Q: What does ML-r2SCAN+rVV10 give for AcCeRb2Se4 (P2/m, no. 10)?
A: The electron effective mass is 24.2 m_e.

Q: What does ML-r2SCAN with HSE06 band edges give for a substitutional Zr impurity at the Sc site in Fe3O6Sc (C2, no. 5) (remark: further charges may be stable)?
A: The transition level above valence band (+1/0) is 3.06 eV.

Task: estimate the ML-r2SCAN+rVV10 result for AlLa3Se6 (R3, no. 146).
Answer: formation energy -1.88 eV/atom

Q: What does an ML model of a dielectric-dependent hybrid + spin-orbit coupling give for SrZrO3/AgTaO3 on SrTiO3(001) (remark: this method failed a lab check)?
A: The hole barrier from the first layer into the second is -0.99 eV.